1. LaRh4In8 (I4/mmm, #139): ML-DFT-r2SCAN ω_p 3.90 eV